Surrogate-model predictions

compound	space group	case	theory	remark	result
4H-SiC	P63mc	Te on C's site next to vanadium (V, which isn't a vacancy) on Si's site	ML-HSE06	-	pairing energy for EF at midgap (> 0 is attractive) 1.63 eV
θ-Al2O3	C2/m	Ge on Al's site next to P on O's site	ML-HSE06	shallow levels aren't counted	(+4/+2) transition level above the valence band 0.75 eV